At the ML-r2SCAN+U level, Ti3Ga3Fe6Ir3O22 (R3c) (300 K) shows a lattice thermal conductivity κ_pure of isotopically pure material of 7.2 W/(m·K).
At the ML-r²SCAN level, RhTa3 (Fm-3m) shows a bulk modulus B of 239 GPa.
At the ML-BEEF-vdW level, HoRhO3 perovskite (remark: 4f levels left out) shows a predicted energy band gap of 0.95 eV.
At the ML-r2SCAN+rVV10 level, PaCl4 (protactinium(IV) chloride) (I41/amd) shows a ΔEf of -2.27 eV per atom.
According to ML-r2SCAN+rVV10, Sr6Br7Cl5 (Amm2) has an electron band mass of 0.48 mₑ.
At the ML-r²SCAN level, the (211) surface of YCd (Pm-3m) shows a WF of 3.32 eV.
According to ML-r2SCAN with HSE06 band edges, a Dy-for-Ba substitution (DyBa) in BaPt2S3 (P41212) (remark: further charges may be stable; 4f levels left out) has a charge-state transition level (0/+1) referenced to the VBM of 1.97 eV.
According to ML-r²SCAN, a neutral Ga monovacancy (VGa) in CoZnGa (Pmmm) (gallium chemical potential at its upper limit) has a defect formation enthalpy ΔHf of 2.05 eV.